Machine-learning estimates:

ML-r²SCAN run on NiSc3O6 (nickel scandium oxide) [P1] finished: E(lowest non-FM order) − E(FM) = 1 meV per magnetic atom